Values estimated by a neural network for real and hypothetical materials

Within ML-DFT (PBEsol), the (011) Lu3 Pd2 Zn9 surface in Immm is found to have a surface energy γ of 1.4 J m⁻².
Ca2 Co3 Fe1 Mg6 O32 Ta8 in P1 was studied in ML-r2SCAN+U and HSE06, where its high-frequency dielectric constant ε$_{∞}$ equals 4.0.
Within ML-r2SCAN meta-GGA, In1 Mo3 Se8 Tc3 in R3 is found to have a bulk modulus B of 55 GPa.
the ZrFe/a-ZrO$_{2}$ interface was studied in ML-r2SCAN meta-GGA (remark: a learned potential made the glass; this method failed a lab check), where its metal gate effective work function equals 3.7 eV.